Rough figures, taken from calculations and perturbed at random

Q: What does approximate DFT-HSE06 give for a complex of a scandium-on-zirconium substitution and a magnesium-on-zirconium substitution in m-zirconium dioxide?
A: The binding energy (positive if they attract) (Fermi level at the conduction band's bottom) is -0.31 eV.

Task: estimate the approximate DFT-HSE06 result for a complex of a lithium-on-gallium substitution and an indium-on-gallium substitution in beta-gallium(III) oxide (C2/m) (remark: the host may rearrange around In_Ga–Li_Ga(+1)).
Answer: binding energy (positive if they attract) (In_Ga(0) + Li_Ga(+1) → In_Ga–Li_Ga(+1)) -0.11 eV

Task: estimate the approximate DFT-r2SCAN result for zinc diffusing interstitially in AlAs (aluminum arsenide) (F-43m) (zinc-blende, q = 0).
Answer: migration barrier (in all three dimensions) 0.76 eV

Task: estimate the approximate DFT-HSE06 result for a complex of a lanthanum vacancy and a germanium-on-lanthanum substitution in hexagonal lanthana (P-3m1) (remark: the host may rearrange around Ge_La–v_La(-4); Ge_La–v_La(-4) may not be converged; some electrons of Ge_La–v_La(-6) may be the host's own; Ge_La–v_La(-6) may not be converged; Ge_La–v_La can rearrange into a lower defect; the host may rearrange around Ge_La–v_La(-6)).
Answer: transition level above valence band (-4/-6) 5.12 eV

Task: estimate the approximate DFT-HSE06 result for a complex of a nitrogen-on-oxygen substitution and a nitrogen-on-oxygen substitution in InGaZnO₄ (IGZO) (P2/m) (an ordered alloy) (remark: N_O–N_O(+4) can rearrange into a lower defect; N_O–N_O(+4) may not be converged; N_O–N_O(+3) may not be converged).
Answer: transition level above valence band (+4/+3) 1.08 eV

Q: What does approximate DFT-HSE06 give for a complex of a gallium vacancy and a cadmium-on-gallium substitution in cubic gallium phosphide (remark: Cd_Ga–v_Ga can rearrange into a lower defect)?
A: The transition level above valence band (-3/-4) is 1.62 eV.

Task: estimate the approximate DFT-HSE06 result for a complex of the hydrogen interstitial and a nitrogen-on-oxygen antisite defect in Si₂N₂O (disilicon dinitride oxide) (Cmc2₁).
Answer: binding energy (positive if they attract) (N_O(0) + H_i(+1) → N_O–H_i(+1)) 0.95 eV

Q: What does approximate DFT-HSE06 give for a complex of a tin-on-zinc substitution and a gallium-on-zinc substitution in B4 zinc oxide?
A: The binding energy (positive if they attract) (Ga_Zn(+1) + Sn_Zn(+2) → Ga_Zn–Sn_Zn(+3)) is -0.79 eV.

Q: What does approximate DFT-HSE06 give for Sc on Hf's site next to Si on Hf's site in monoclinic HfO2 (P21/c) (remark: some electrons of Sc_Hf–Si_Hf(-3) may be the host's own; some electrons of Si_Hf(-2) may be the host's own)?
A: The binding energy (positive if they attract) (Sc_Hf(-1) + Si_Hf(-2) → Sc_Hf–Si_Hf(-3)) is 0.12 eV.

Task: estimate the approximate DFT-HSE06 result for a complex of the nickel interstitial and an arsenic substitutional in silicon-I (remark: As_Si–Ni_i(0) is lower with its parts further apart).
Answer: transition level above valence band (+1/0) 1.35 eV

Task: estimate the approximate DFT-HSE06 result for a complex of an oxygen vacancy and a tungsten-on-hafnium substitution in ordered Hf₀.₅Zr₀.₅O₂ (Pc) (an ordered alloy).
Answer: transition level above valence band (0/-2) 4.34 eV

Q: What does approximate DFT-HSE06 give for a complex of a phosphorus-on-silicon substitution and a fluorine-on-oxygen substitution in zircon-type hafnium silicate?
A: The transition level below conduction band (0/-4) is 1.31 eV.

Q: What does approximate DFT-HSE06 give for a complex of the fluorine interstitial and a beryllium-on-gallium substitution in wurtzite gallium nitride (remark: Be_Ga–F_i can rearrange into a lower defect; F_i can rearrange into a lower defect)?
A: The binding energy (positive if they attract) (Be_Ga(-1) + F_i(-1) → Be_Ga–F_i(-2)) is -0.54 eV.

Q: What does approximate DFT-HSE06 give for manganese diffusing interstitially in Y₂O₃ (yttria) (Ia-3) (bixbyite, q = +2, unpaired electrons: 5)?
A: The migration barrier (in all three dimensions) is 0.47 eV.

Task: estimate the approximate DFT-r2SCAN result for lanthanum diffusing interstitially in CaF₂ (calcium fluoride) (Fm-3m) (fluorite-type, q = +3).
Answer: migration barrier (in all three dimensions) 3.47 eV

Q: What does approximate DFT-HSE06 give for nickel diffusing interstitially in Sc₂O₃ (scandia) (Ia-3) (bixbyite, q = 0)?
A: The migration barrier (in all three dimensions) is 1.15 eV.

Task: estimate the approximate DFT-HSE06 result for a complex of an oxygen vacancy and a lanthanum vacancy in rhombohedral perovskite LAO.
Answer: binding energy (positive if they attract) (v_La(0) + v_O(+2) → v_La–v_O(+2)) -0.19 eV

Q: What does approximate DFT-HSE06 give for gallium diffusing interstitially in YF₃ (yttrium fluoride) (Pnma) (orthorhombic, q = +3)?
A: The migration barrier (along [0 1 0]) is 1.76 eV.

Q: What does approximate DFT-HSE06 give for a complex of a nitrogen-on-oxygen substitution and a gallium-on-magnesium substitution in periclase (magnesium oxide)?
A: The binding energy (positive if they attract) (Ga_Mg(-1) + N_O(-1) → Ga_Mg–N_O(-2)) is -0.21 eV.

Q: What does approximate DFT-HSE06 give for a complex of a zinc-on-aluminum substitution and a gallium-on-aluminum substitution in sapphire (aluminum oxide)?
A: The binding energy (positive if they attract) (Fermi level at the valence band's top) is -0.11 eV.

Task: estimate the approximate DFT-HSE06 result for Al on Si's site next to B on Si's site in β-Si3N4 (P63/m).
Answer: binding energy (positive if they attract) (between neutral defects) 1.02 eV

Task: estimate the approximate DFT-HSE06 result for a complex of the hydrogen interstitial and a titanium-on-molybdenum substitution in 2H-molybdenum disulphide.
Answer: transition level above valence band (0/-1) 0.17 eV

Task: estimate the approximate DFT-HSE06 result for a complex of a nitrogen-on-carbon substitution and a nitrogen-on-carbon substitution in 3C-silicon carbide (F-43m).
Answer: binding energy (positive if they attract) (N_C(+1) + N_C(+1) → N_C–N_C(+2)) -0.61 eV

Task: estimate the approximate DFT-HSE06 result for a complex of the lithium interstitial and an aluminum substitutional in diamond-cubic germanium.
Answer: binding energy (positive if they attract) (Fermi level at the valence band's top) 0.18 eV